Learned estimates of DFT results for possibly hypothetical materials (not simulated directly).

Task: estimate the ML-r²SCAN+U shifted to the HSE06 gap result for Bi2MgSiO6 (R3).
Answer: α_dir(589 nm) 0.0 per μm

Task: estimate the ML-r²SCAN shifted to the HSE06 gap result for Zn3Fe6F14 (P3).
Answer: α_dir(589 nm) 0.0 per μm

Task: estimate the ML-r²SCAN+U shifted to the HSE06 gap result for MnMgF4 (P2/c).
Answer: α_dir(589 nm) 0.0 per μm

Task: estimate the ML-r²SCAN shifted to the HSE06 gap result for ZrLiNaS3 (P21/m).
Answer: α_dir(589 nm) 0.0 per μm

Task: estimate the ML-r²SCAN shifted to the HSE06 gap result for Mn2V5Cd4Te13 (I-4m2).
Answer: α_dir(589 nm) 16.5 per μm

Q: What does ML-r²SCAN+rVV10 shifted to the HSE06 gap give for VTlRbBr4 (I4mm)?
A: The α_dir(589 nm) is 0.0 per μm.

Task: estimate the ML-r²SCAN shifted to the HSE06 gap result for ZnAl7P5Se3S (Pmn21).
Answer: α_dir(589 nm) 0.0 per μm

Task: estimate the ML-r²SCAN+rVV10 shifted to the HSE06 gap result for Mg2GeAs2 (R3c).
Answer: α_dir(589 nm) 24.7 per μm

Task: estimate the ML-r²SCAN shifted to the HSE06 gap result for BiY2O5H (P31).
Answer: α_dir(589 nm) 0.0 per μm

Task: estimate the ML-r²SCAN+U+rVV10 shifted to the HSE06 gap result for Co2Ca3Te2O12 (P1).
Answer: α_dir(589 nm) 0.0 per μm

Task: estimate the ML-r²SCAN+rVV10 shifted to the HSE06 gap result for C13H11Cl2NO2S (P-1).
Answer: α_dir(589 nm) 0.0 per μm

Q: What does ML-r²SCAN+rVV10 shifted to the HSE06 gap give for SnAc2Sb2TeS6 (P31m)?
A: The α_dir(589 nm) is 14.9 per μm.

Task: estimate the ML-r²SCAN shifted to the HSE06 gap result for Ti2CrTl2S6 (P-1).
Answer: α_dir(589 nm) 14.5 per μm

Q: What does ML-r²SCAN+rVV10 shifted to the HSE06 gap give for TaNaOI4 (C2)?
A: The α_dir(589 nm) is 5.4 per μm.

Task: estimate the ML-r²SCAN shifted to the HSE06 gap + spin-orbit coupling result for PtCaF6 (R-3m).
Answer: α_dir(589 nm) 0.0 per μm

Q: What does ML-r²SCAN shifted to the HSE06 gap give for AuAg3S3 (Pc)?
A: The α_dir(589 nm) is 11.8 per μm.

Q: What does ML-r²SCAN shifted to the HSE06 gap + spin-orbit coupling give for K8BaSr7Bi4Sb4 (Cm)?
A: The α_dir(589 nm) is 19.7 per μm.

Q: What does ML-r²SCAN+rVV10 shifted to the HSE06 gap give for Cs2GeAs2Se9 (P21)?
A: The α_dir(589 nm) is 0.5 per μm.

Task: estimate the ML-r²SCAN shifted to the HSE06 gap result for TeO3 (P63/mcm).
Answer: α_dir(589 nm) 0.0 per μm

Task: estimate the ML-r²SCAN shifted to the HSE06 gap result for W3Zr3Rb8I2O24 (Fm-3m).
Answer: α_dir(589 nm) 0.0 per μm

Q: What does ML-r²SCAN+U shifted to the HSE06 gap give for GaCoAgF6 (P312)?
A: The α_dir(589 nm) is 0.0 per μm.

Q: What does ML-r²SCAN+U shifted to the HSE06 gap give for Os2NiBa3O9 (P-3m1)?
A: The α_dir(589 nm) is 0.0 per μm.

Q: What does ML-r²SCAN+rVV10 shifted to the HSE06 gap give for H4N2Se6F16As2 (P-1)?
A: The α_dir(589 nm) is 0.0 per μm.

Q: What does ML-r²SCAN+rVV10 shifted to the HSE06 gap give for H18C4N12O3 (P21)?
A: The α_dir(589 nm) is 0.0 per μm.

Q: What does ML-r²SCAN+U shifted to the HSE06 gap give for CoCaF4 (C2/c)?
A: The α_dir(589 nm) is 0.0 per μm.

Q: What does ML-r²SCAN+rVV10 shifted to the HSE06 gap give for Ba2CeAg2Se5 (C2/m)?
A: The α_dir(589 nm) is 10.8 per μm.

Task: estimate the ML-r²SCAN shifted to the HSE06 gap result for KNiInF6 (P-31c).
Answer: α_dir(589 nm) 0.0 per μm

Task: estimate the ML-r²SCAN+rVV10 shifted to the HSE06 gap result for TaNa3Te4 (C2/c).
Answer: α_dir(589 nm) 9.7 per μm

Q: What does ML-r²SCAN shifted to the HSE06 gap give for CsLi2AlH6 (R3)?
A: The α_dir(589 nm) is 0.0 per μm.

Task: estimate the ML-r²SCAN shifted to the HSE06 gap result for In3Sc3BaGeTe6S6 (P1).
Answer: α_dir(589 nm) 2.0 per μm

Q: What does ML-r²SCAN+rVV10 shifted to the HSE06 gap give for AsCl4F (I-4)?
A: The α_dir(589 nm) is 0.0 per μm.

Q: What does ML-r²SCAN+U+rVV10 shifted to the HSE06 gap give for UNaRbCl6 (P-31c)?
A: The α_dir(589 nm) is 0.0 per μm.